Rough figures, taken from calculations and perturbed at random.

For interstitial Si (Si_i) diffusion in zinc-blende AlAs (charge state 0) (remark: At the highest saddle the closed shell isn't the lowest electronic state; If the spin changes on the way, to 2 unpaired electrons, the barrier in r2SCAN could be as low as 0.52 eV), the energy barrier for three-dimensional migration at the approximate r2SCAN level of theory is about 1.07 eV.
Our approximate r2SCAN estimate of the energy barrier for three-dimensional migration for Ti migration by the vacancy mechanism in Au (Fm-3m, fcc, on Au's site, paired with a vacancy of Au) is 0.83 eV.
Evaluating the E_m along [0 0 1] for interstitial In (In_i) diffusion in polar orthorhombic HfO2 (charge state +1) with approximate HSE06 gives 1.72 eV.
Within approximate r2SCAN, the E_m along [0 0 1] for interstitial Be (Be_i) diffusion in orthorhombic Si2N2O (charge state +2) comes to 0.93 eV.
The approximate r2SCAN functional places the E_m along [1 0 0] for interstitial Pt (Pt_i) diffusion in ordered ferroelectric HfZrO4 (charge state 0) at 0.63 eV.
For He migration by the interstitial mechanism in SiC (F-43m, 3C, charge 0), the approximate HSE06 energy barrier for three-dimensional migration is about 1.50 eV.
Turning to migration of the Te_Si–Vac_Si pair in 3C-SiC (charge state +1, unpaired electrons: 1), the approximate HSE06 energy barrier for three-dimensional migration amounts to 6.0 eV.
Using approximate HSE06, we find that the energy barrier for three-dimensional migration for interstitial Si (Si_i) diffusion in anatase TiO2 (charge state +4) is 1.84 eV.
Approximate HSE06 energy barrier for three-dimensional migration for interstitial P (P_i) diffusion in zinc-blende GaAs (charge state +1): about 0.88 eV.
Approximate r2SCAN migration energy for two-dimensional diffusion in the (0 0 1) plane for W migration by the interstitial mechanism in BN (P63/mmc, hexagonal, charge +2, unpaired electrons: 2): 1.2 eV.
We report the approximate r2SCAN energy barrier for three-dimensional migration for interstitial In (In_i) diffusion in rock-salt MgO (charge state +1) as 1.4 eV.
